monolayer GaSe on Ni(110) by ML-r2SCAN+rVV10 => work of separation without relaxation 1.1 J/m^2
monolayer GeS on NiTe2 by ML-r2SCAN+rVV10 => work of separation without relaxation 0.4 J/m^2
single-layer BiOBr/Ta (111) interface by ML-r2SCAN+rVV10 => work of separation without relaxation 0.8 J/m^2
monolayer phosphorene on Ni(100) by ML-r2SCAN+rVV10 => work of separation without relaxation 4.2 J/m^2